Estimated by a model fitted to DFT

* ferroelectric orthorhombic HfO2, W_Hf substitutional defect in the first coordination shell of W substituting for Hf: ML-HSE06 (remark: shallow levels aren't counted) -6/-8 level, VBM-referenced 5.69 eV
* ZrSiO4 in I41/amd, Ta migration by the interstitial mechanism, zircon-type, charge 0: estimated r2SCAN migration barrier 0.67 eV
* 2H-WSe2, single C atom replacing Se and Nb at a site normally held by W on neighbouring sites: ML-HSE06 (remark: shallow levels aren't counted) transition level above valence band (-1/-2) 1.09 eV
* tetragonal SrTiO3, one Ta atom in place of a host Sr atom next to Y substituting for Sr: surrogate HSE06 (remark: shallow levels aren't counted) transition level above valence band (+4/+3) 2.82 eV
* rock-salt TiC, Y_Ti–V_Ti complex: ML-r2SCAN activation energy for migration 5.01 eV
* corundum (Al2O3), Sr on the Al sublattice immediately neighbouring the F-on-O substitution: estimated HSE06 (remark: shallow levels aren't counted) +1/0 thermodynamic level (from VBM) 0.78 eV
* WS2 in P63/mmc, interstitial Sn diffusion, bulk 2H, charge 0: ML-r2SCAN migration barrier 1.32 eV
* HfZrO4 in Pc, Cu on Zr's site next to Na on Hf's site, an ordered alloy: surrogate HSE06 (remark: shallow levels aren't counted) transition level above valence band (-5/-6) 3.67 eV
* CdTe, He interstitial in the 0 charge state, zinc-blende: ML-predicted HSE06 long-range migration barrier 0.54 eV
* C in Fd-3m, complex of the C_i defect and the O-on-C substitution at nearest-neighbour separation: surrogate HSE06 binding energy with pair and constituents neutral 5.34 eV
* β-Si3N4, complex of the Al_Si substitutional defect and one Be atom in place of a host Si atom at nearest-neighbour separation: ML-predicted HSE06 (remark: shallow levels aren't counted) position of the -1/-2 level above the VBM 1.47 eV
* 3C-SiC, Sn_Si substitutional defect adjacent to a single Be atom replacing Si: ML-HSE06 pair binding energy (Be_Si(0) + Sn_Si(0) → Be_Si–Sn_Si(0)) 0.17 eV